Estimates, from a fitted model

For each compound: ML-estimated bulk modulus [gigapascals]; ML-estimated thermal conductivity [W/(cm K)]; ML-estimated Young's modulus [gigapascals]; ML-estimated melting point [K]; ML-estimated polycrystalline shear modulus [GPa]
Ta0.73W0.27 | 221 0.50 220 3000 83
AgH | 55 0.035 52 700 19.0
W0.98V0.02 | 312 1.3 400 3500 159
NaScTe3O8 | 38.0 0.013 59 1100 24.3
N2NaNi | 76 0.15 120 1100 47.7
As2K2NiO7 | 48.3 0.025 60 1300 24.1
Ni2Mo3O0.77Cl0.23 | 264 0.065 270 1700 104
AsCo3 | 154 0.08 160 1300 57
Ir5Si4 | 248 0.26 270 1800 104
H4INO6V4 | 72 0.034 90 1300 35.7
Br6Cs2S | 13.5 0.0056 18 810 7.0
CrTeBr (space group Pmmn) | 17.7 0.030 37 1100 15.0
BaPb2Se3 | 40.3 0.0073 57 1300 22.8
Fe3O6Zn | 191 0.071 180 1600 65
FeSn8Sr2 (space group P4/mmm) | 52 0.10 63 930 23.8
Ti0.8Zr0.2B1.92 | 244 0.9 553 3300 250
ClInTe | 21.2 0.011 26 810 10.1
Cu3N0.588Cl0.392O0.05 | 94 0.016 90 1200 35.4
Se0.51S0.49 | 10.6 0.020 18 390 7.0
AlPrSn (space group I41md) | 71 0.030 110 1600 45.6
Sn0.9824Te0.3Se0.7 | 39.0 0.009 49 1000 18.4
NiN2 | 208 0.32 310 1200 125
RhRu4 (space group Ccce) | 300 0.8 430 2300 169
B3O6Sc (space group C2) | 131 0.14 200 1500 77